Compound, Space group, System, Functional, Remark, Result
GdAu2P2, I4/mmm, -, ML-r2SCAN, -, incompressibility 109 GPa
InPO4, I41/a, -, ML-r2SCAN, -, shear modulus 64 GPa
Cu6AlSn, P4/mmm, -, ML-r2SCAN, -, unscreened plasma frequency 8.06 eV
TiC (100)/1L MoSSe (S side down), -, -, ML-r²SCAN+rVV10 with HSE06 band edges, this method failed a lab check, φ_Bn 0.35 eV
a-Er0.7Si0.3O1.65/GaN interface, -, -, ML-r²SCAN with hybrid band edges, a learned potential made the glass; this method failed a lab check; 4f levels left out, conduction-band offset ΔE_c (Er0.7Si0.3O1.65 minus GaN) 2.27 eV
Mg2NBr, R-3m, (0001) surface, ML-r2SCAN, -, IP 5.97 eV
TaMo3N4, P-6m2, (10-10) surface plane, ML-r2SCAN, -, surface energy σ 2.57 J m⁻²
Ge (110)–TiAl3 interface, -, -, ML-r²SCAN with HSE06 band edges, this method failed a lab check, φ_Bn 0.45 eV